Properties predicted by machine learning for possibly hypothetical materials (not first-principles results)

When the Pt (111)–Ti-ended CaTiO₃ (010) (orthorhombic perovskite type) interface is calculated with ML-r2SCAN+rVV10 (remark: this method failed a lab check), the interface separation energy is 1.31 J/m^2.

When the In (101)–Ru-ended RuSi (111) (caesium chloride type) interface is calculated with ML-r2SCAN+rVV10 (remark: this method failed a lab check), the interface separation energy is 2.08 J/m^2.

When the Mg (0001)–Ta₂Si (101) (CuAl2 type) interface is calculated with ML-r2SCAN+rVV10 (remark: this method failed a lab check), the interface separation energy is 2.42 J/m^2.

When Ir(111) on TaSi2(0001) (C40 structure) is calculated with ML-r2SCAN+rVV10 (remark: this method failed a lab check), the interface separation energy is 5.61 J/m^2.